Machine-learning estimates for real and hypothetical materials (not simulated directly)

Y3AlAs2P6Ru8 [I4/mmm] by ML-DFT-r2SCAN → phonon-limited resistivity at 300 K 36.7 μΩ cm
USc2FeC4 [Immm] by ML-DFT-r2SCAN → phonon-limited resistivity at 300 K 72 μΩ cm
Mn2P [Fm-3m] by ML-DFT-r2SCAN → phonon-limited resistivity at 300 K 44.7 μΩ cm
Mn2Ir2Li [Pmmn] by ML-DFT-PBEsol → phonon-limited resistivity at 300 K 43.6 μΩ cm